Estimates for ideal, clean interfaces

At the ML-predicted r2SCAN+rVV10 level, P4/mmm Ba2Nb5O9(001) on a R-3m Bi(01-12) substrate shows a work of separation of 0.87 J/m².
According to ML-predicted r2SCAN+rVV10, Pm-3m Ni3Si(110) on P3121 AlPO4(10-10) (remark: this method failed a lab check: work of separation) has a work of separation of 0.93 J/m².
At the ML-predicted r2SCAN+rVV10 level, P6/mmm SrAg5(0001) on a R-3m MoB2(10-11) substrate shows a work of separation of 2.42 J/m².
According to ML-predicted r2SCAN+rVV10, Fd-3m YNi2(110) on Fm-3m DyH2(110) has a work of separation of 2.39 J/m².